All results below come from a machine-learned surrogate that estimates what the named method would give; none is a calculation or measurement. Some random noise has been added.

For a pair made of Li incorporated on the Ge sublattice and P incorporated on the Ge sublattice in zincblende Si<sub>0.5</sub>Ge<sub>0.5</sub> (ordered mixed crystal), surrogate hybrid DFT (HSE06) gives the pair binding energy for neutral pair from neutral constituents (energy cost of separating the pair) as 1.4 eV.
Density functional theory with surrogate hybrid DFT (HSE06) puts the binding energy (positive if they attract) (between neutral defects) for Cd on Si's site next to Nb on Ge's site in zinc-blende SiGe (F-43m, an ordered alloy) at 0.8 eV.
The value we adopt for the surrogate hybrid DFT (HSE06) binding energy E_b (neutral defects, energy released on pairing) of La on Ge's site next to Sc on Ge's site in zinc-blende SiGe (F-43m, an ordered alloy) is 1.7 eV.
For a system consisting of the Mn interstitial attached to a single B3V defect in diamond cubic Si (Fd-3m), the surrogate hybrid DFT (HSE06) sequential binding energy (energy with which the preformed neutral cluster holds one further neutral interstitial) is 2.90 eV.
In the case of the yttrium–nickel complex (Y_Ge–Ni_Ge) in α-germanium, the E_bind for neutral defects (positive means attraction) from surrogate hybrid DFT (HSE06) is about 1.65 eV.
Entry for the complex formed by a substitutional Sr impurity and the Ti interstitial in diamond cubic Si: surrogate hybrid DFT (HSE06) binding energy (positive = bound) for neutral pair from neutral constituents = about 2.55 eV.
Evaluating the association energy (neutral pair from neutral constituents, positive if bound) for an As–La defect pair (As_Si–La_Si) in zinc blende Si0.5Ge0.5 (an ordered alloy) with surrogate hybrid DFT (HSE06) gives about 1.5 eV.
Here the binding energy (neutral defects, energy cost of separating the pair) for As substituting for Si next to a Pd interstitial defect in zincblende SiGe (F-43m, No. 216, long-range-ordered alloy) is given by surrogate hybrid DFT (HSE06) as 0.5 eV.
The E_bind (energy cost of separating the pair) for neutral defects that surrogate hybrid DFT (HSE06) assigns to the (Nᵢ + Ba_{Si}) complex in elemental silicon-I is about 1.9 eV.
For the arsenic-niobium pair (As(Si)–Nb(i)) in Si (elemental silicon), the surrogate hybrid DFT (HSE06) Eb (positive if bound) for neutral defects is 0.4 eV.
The E_bind (neutral pair from neutral constituents, energy cost of separating the pair) for the Ca–Ru complex (Ca_Si–Ru_i) in zinc blende Si0.5Ge0.5 (F-43m, cubic, an ordered alloy), according to surrogate hybrid DFT (HSE06), is 2.1 eV.
At the surrogate hybrid DFT (HSE06) level, the incremental interstitial binding energy for the Pt interstitial added to a vacancy decorated with three Al on adjacent substitutional sites in diamond-cubic Ge (remark: all defects neutral) is 3.9 eV.
Entry for diamond-cubic Ge (Fd-3m) containing Co at an interstitial site attached to a complex of one vacancy and one B on adjoining lattice sites (remark: all defects neutral): surrogate hybrid DFT (HSE06) incremental interstitial binding energy = 3.62 eV.
